Machine-learning estimates, not calculations

Formula & Theory & Interface separation energy [J/m^2] \\
\hline
Fm$\bar{3}$m Na$_{2}$Te(110) on a F$\bar{4}$3m SiC(110) substrate & surrogate r2SCAN+rVV10 & 0.8 \\